crystal; symmetry; method; ion-clamped dielectric constant (r²SCAN)
B2KLaO9Zn4; P2/c, No. 13; ML-DFT-r2SCAN; 3.22